Machine-learning estimates, not calculations

{"compound": "CaZn2P2(0001) [P-3m1]/SrMg2N2(10-11) [P-3m1] stack", "method": "ML-predicted r2SCAN+rVV10", "work per unit area to separate the interface into two free surfaces [J/m2]": 1.1}
{"compound": "SrIn2P2(0001) [P6_3/mmc]/SrWO4(101) [I4_1/a] stack", "method": "ML-predicted r2SCAN+rVV10", "work per unit area to separate the interface into two free surfaces [J/m2]": 0.63}